Estimates for ideal, clean interfaces

Formula; Method; Remark; Work of separation W_sep [J/m^2]
C2/m TaAs2(10-1) on P63/mmc NbSe2(0001); ML-predicted r²SCAN+rVV10; -; 0.45
K₂Se₃(110) deposited on SnS₂(0001); ML-predicted r²SCAN+rVV10; -; 0.29
R-3m RbLaO2(0001) on R3m MoS2(0001); ML-predicted r²SCAN+rVV10; -; 0.29
MoP(101̄0) deposited on BaSnF₆(112̄0); ML-predicted r²SCAN+rVV10; this method failed a lab check: work of separation; 0.3
Hf(101̄1) deposited on Ni₃Ge(111); ML-predicted r²SCAN+rVV10; -; 4.32
CuSe₂(001) deposited on Co₂B(101); ML-predicted r²SCAN+rVV10; -; 2.49
Fm-3m AgBr(100) on P42/mnm NiF2(110); ML-predicted r²SCAN+rVV10; -; 0.48
ZrC(100) deposited on Mo₃Al₂C(110); ML-predicted r²SCAN+rVV10; -; 3.13
Fm-3m TaC(100) on Pm-3m ThTe(110); ML-predicted r²SCAN+rVV10; -; 1.71
B₆P(0001) deposited on Ag₂SeO₄(001); ML-predicted r²SCAN+rVV10; -; 4.11
ScSe(100) deposited on CaCN₂(011̄2); ML-predicted r²SCAN+rVV10; this method failed a lab check: work of separation; 0.77
AlSb(110) deposited on Sr₂NI(101̄4); ML-predicted r²SCAN+rVV10; -; 0.68
Pm-3m LuPd(110) on Pn-3m SiC2N4(110); ML-predicted r²SCAN+rVV10; this method failed a lab check: work of separation; 0.88
Pm-3m TmAu(110) on R-3m CdCl2(0001); ML-predicted r²SCAN+rVV10; this method failed a lab check: work of separation; 0.82
Pm-3m TbMg(111) on P63/mmc Dy(0001); ML-predicted r²SCAN+rVV10; -; 1.88
YPt₂(111) deposited on Rb₂Se(111); ML-predicted r²SCAN+rVV10; this method failed a lab check: work of separation; 1.19